Task: estimate the ML-r²SCAN+rVV10 with HSE06 band edges result for F-43m AlAs(100) on I4/mmm Sr3Ti2O7(001).
Answer: valence band offset of AlAs with respect to Sr₃Ti₂O₇ 3.0 eV

Q: What does ML-r²SCAN+rVV10 with HSE06 band edges give for the manganese selenide (100) (Fm-3m)/molybdenum trioxide (100) (Pnma) interface?
A: The valence band offset of MnSe with respect to MoO₃ is 2.8 eV.

Q: What does ML-r²SCAN+rVV10 with HSE06 band edges give for the gallium antimonide (110) (F-43m)/gallium arsenide (100) (F-43m) interface?
A: The valence band offset of GaSb with respect to GaAs is 0.4 eV.

Q: What does ML-r²SCAN+rVV10 with HSE06 band edges give for Fm-3m Mg2Sn(110) on Cmce Ba5Sb4(001)?
A: The valence band offset of Mg₂Sn with respect to Ba₅Sb₄ is 0.4 eV.

Q: What does ML-r²SCAN+rVV10 with HSE06 band edges give for Fm-3m CaF2(111) on Pm-3m KTaO3(110), fit 3?
A: The valence band offset of CaF₂ with respect to KTaO₃ is -2.6 eV.

Q: What does ML-r²SCAN+rVV10 with HSE06 band edges give for Pm-3m KNiF3(110) on Fm-3m BaO(100)?
A: The valence band offset of KNiF₃ with respect to BaO is -4.0 eV.

Q: What does ML-r²SCAN+rVV10 with HSE06 band edges give for the selenium(10-10) (P3₁21)/hafnium diselenide (0001) (P-3m1) interface?
A: The valence band offset of Se with respect to HfSe₂ is 0.4 eV.

Q: What does ML-r²SCAN+rVV10 with HSE06 band edges give for P3121 GeO2(10-10) on P42/mnm SnO2(100)?
A: The valence band offset of GeO₂ with respect to SnO₂ is -0.5 eV.

Task: estimate the ML-r²SCAN+rVV10 with HSE06 band edges result for Pnma LaAsTe(001) on F-43m SiC(110), fit 2.
Answer: valence band offset of LaAsTe with respect to SiC 1.5 eV

Task: estimate the ML-r²SCAN+rVV10 with HSE06 band edges result for the silver gallium sulfide (110) (I-42d)/titanium dioxide (110) (P4₂/mnm) interface.
Answer: valence band offset of AgGaS₂ with respect to TiO₂ 2.1 eV

Q: What does ML-r²SCAN+rVV10 with HSE06 band edges give for the silica(001) (P4₁2₁2)/zinc metasilicate (110) (C2/c) interface?
A: The valence band offset of SiO₂ with respect to ZnSiO₃ is -0.6 eV.

Q: What does ML-r²SCAN+rVV10 with HSE06 band edges give for the beryllium silicon nitride (010) (Pna2₁)/HZO(001) (P2₁) [ferroelectric hafnia (100)] interface?
A: The valence band offset of BeSiN₂ with respect to HfZrO₄ is 1.0 eV.

Task: estimate the ML-r²SCAN+rVV10 with HSE06 band edges result for I4/m Ba2CaWO6(001) on Fm-3m LiF(100).
Answer: valence band offset of Ba₂CaWO₆ with respect to LiF 3.1 eV

Task: estimate the ML-r²SCAN+rVV10 with HSE06 band edges result for the BaMg₂As₂(0001) (P-3m1)/silver indium telluride (110) (I-42d) interface.
Answer: valence band offset of BaMg₂As₂ with respect to AgInTe₂ -0.1 eV

Q: What does ML-r²SCAN+rVV10 with HSE06 band edges give for the Na₃OCl(100) (Pm-3m)/lanthanum borate (101) (Pnma) interface?
A: The valence band offset of Na₃OCl with respect to LaBO₃ is 1.3 eV.

Task: estimate the ML-r²SCAN+rVV10 with HSE06 band edges result for Pnma MoO3(100) on Pn-3m Cu2O(110), fit 2.
Answer: valence band offset of MoO₃ with respect to Cu₂O -2.1 eV

Q: What does ML-r²SCAN+rVV10 with HSE06 band edges give for the zinc telluride (110) (F-43m)/zirconia(001) (P4₂/nmc) interface?
A: The valence band offset of ZnTe with respect to ZrO₂ is 3.6 eV.

Q: What does ML-r²SCAN+rVV10 with HSE06 band edges give for the tellurium trioxide (01-12) (R-3c)/lead selenide (100) (Fm-3m) interface?
A: The valence band offset of TeO₃ with respect to PbSe is -3.1 eV.

Q: What does ML-r²SCAN+rVV10 with HSE06 band edges give for the lead selenide (110) (Fm-3m)/Ba₄As₂O(001) (I4/mmm) interface?
A: The valence band offset of PbSe with respect to Ba₄As₂O is -0.1 eV.

Task: estimate the ML-r²SCAN+rVV10 with HSE06 band edges result for the Sr₃BiN(110) (Pm-3m)/gallium antimonide (110) (F-43m) interface.
Answer: valence band offset of Sr₃BiN with respect to GaSb 0.2 eV

Task: estimate the ML-r²SCAN+rVV10 with HSE06 band edges result for the CdZnTe₂(100) (P-4m2) [zincblende (110)]/RbDyO₂(10-11) (R-3m) interface (remark: 4f levels left out).
Answer: valence band offset of CdZnTe₂ with respect to RbDyO₂ 1.4 eV

Task: estimate the ML-r²SCAN+rVV10 with HSE06 band edges result for the thallium chloride (110) (Pm-3m)/Th₂N₂Te(101) (I4/mmm) interface.
Answer: valence band offset of TlCl with respect to Th₂N₂Te -1.7 eV

Q: What does ML-r²SCAN+rVV10 with HSE06 band edges give for the zinc tungstate (010) (P2/c)/tungsten disulfide (0001) (P6₃/mmc) interface?
A: The valence band offset of ZnWO₄ with respect to WS₂ is -2.6 eV.

Q: What does ML-r²SCAN+rVV10 with HSE06 band edges give for the cesium germanium iodide (11-20) (R3m)/InGaP₂(112) (P-4m2) [zincblende (110)] interface?
A: The valence band offset of CsGeI₃ with respect to InGaP₂ is 0.0 eV.